Estimated by a model fitted to DFT

At the ML-predicted hybrid DFT (HSE06) level, the Fe_i–Hf_Al complex in sapphire (aluminum oxide) shows a pair binding energy (positive if bound) for Fermi level at the valence band maximum of -1.27 eV.